Approximate values from a learned model for known or invented materials (not calculations).

When intermetallic TiCr5Ga2 (P-4m2, No. 115) is calculated with ML-r²SCAN, the elastic shear modulus is 77 GPa.
We ran ML-r2SCAN+rVV10 on amorphous As37Si28Ge14Se21 (remark: a learned potential made the glass) and found that its Young's modulus is 42.3 GPa.